{"compound": "rhombohedral Hf₂Mo₁₇C₃", "space_group": "R-3m, rhombohedral", "method": "ML-r2SCAN", "density ρ [g/cc]": 10.3}
{"compound": "tetragonal TbTlZrSe₅", "space_group": "P4/nmm, tetragonal", "method": "ML-r2SCAN+rVV10", "density ρ [g/cc]": 6.86}